Surrogate-model predictions

Pnma NiGe(001) on I-42d ZnCN2(100) | estimated r2SCAN+rVV10 (remark: this method failed a lab check: work of separation) | ideal work of separation 0.52 J m-2
Cu2ZnGeS4 (103) [I-42m]/BaCO3 (001) [Pnma] interface | estimated r2SCAN+rVV10 | ideal work of separation 0.39 J m-2
Co2B (211) [I4/mcm]/Ga2Se3 (010) [Cc] interface | estimated r2SCAN+rVV10 (remark: this method failed a lab check: work of separation) | ideal work of separation 1.46 J m-2
Ta4N5 (100) [I4/m]/ThSe (100) [Fm-3m] interface | estimated r2SCAN+rVV10 | ideal work of separation 2.29 J m-2
Ti5Si3 (10-10) [P6_3/mcm]/B6P (10-11) [R-3m] interface | estimated r2SCAN+rVV10 (remark: this method failed a lab check: work of separation) | ideal work of separation 4.84 J m-2
FeP2 (101) [Pnnm]/AlAs (100) [F-43m] interface | estimated r2SCAN+rVV10 | ideal work of separation 2.21 J m-2
NbP (001) [I4_1md]/Ag2BaSnSe4 (001) [I222] interface | estimated r2SCAN+rVV10 (remark: this method failed a lab check: work of separation) | ideal work of separation 2.54 J m-2
Ba2MgWO6 (100) [Fm-3m]/Cu2ZnSnSe4 (100) [I-4] interface | estimated r2SCAN+rVV10 | ideal work of separation 0.59 J m-2
I4/mcm Fe2B(101) on Fm-3m PbF2(111) | estimated r2SCAN+rVV10 (remark: this method failed a lab check: work of separation) | ideal work of separation 0.92 J m-2
HfMo2 (110) [Fd-3m]/LaPt2 (100) [Fd-3m] interface | estimated r2SCAN+rVV10 | ideal work of separation 3.67 J m-2
SnS (100) [Pnma]/PtS2 (0001) [P-3m1] interface | estimated r2SCAN+rVV10 | ideal work of separation 0.42 J m-2
Cmcm CaAg(010) on Pnnm PtGe2(110) | estimated r2SCAN+rVV10 | ideal work of separation 1.92 J m-2
Be (0001) [P6_3/mmc]/Pd16S7 (110) [I-43m] interface | estimated r2SCAN+rVV10 | ideal work of separation 2.98 J m-2
Hf2Ge (101) [I4/mcm]/KSnAs (10-10) [P6_3mc] interface | estimated r2SCAN+rVV10 (remark: this method failed a lab check: work of separation) | ideal work of separation 1.29 J m-2
Im-3m Cs(100) on P42/ncm AuI(001) | estimated r2SCAN+rVV10 (remark: this method failed a lab check: work of separation) | ideal work of separation 0.66 J m-2
Pnma Sb2Se3(100) on P4/nmm CaHBr(001) | estimated r2SCAN+rVV10 | ideal work of separation 0.19 J m-2
Ta5Ge3 (110) [I4/mcm]/Sr2SnS4 (010) [Ama2] interface | estimated r2SCAN+rVV10 (remark: this method failed a lab check: work of separation) | ideal work of separation 1.96 J m-2
Pd13Te3 (111) [Fd-3m]/TiB2 (0001) [P6/mmm] interface | estimated r2SCAN+rVV10 | ideal work of separation 4.77 J m-2
Fm-3m Co2MnGa(111) on Fm-3m BaSe(100) | estimated r2SCAN+rVV10 (remark: this method failed a lab check: work of separation) | ideal work of separation 1.26 J m-2
PdTe (0001) [P6_3/mmc]/NbIr3 (111) [Pm-3m] interface | estimated r2SCAN+rVV10 | ideal work of separation 3.13 J m-2
Co2FeAl (100) [Fm-3m]/TaB2 (10-11) [P6/mmm] interface | estimated r2SCAN+rVV10 | ideal work of separation 4.38 J m-2
I41/amd Mo2N(001) on Pm-3m FeRh(100) | estimated r2SCAN+rVV10 | ideal work of separation 4.68 J m-2
AgMg (110) in contact with CrB-type NbB (010) | estimated r2SCAN+rVV10 (remark: this method has passed no lab check, and failed one on pairs that react) | ideal work of separation 2.61 J m-2
Zr3AlN (010) [Cmcm]/TaB (001) [Cmcm] interface | estimated r2SCAN+rVV10 | ideal work of separation 5.34 J m-2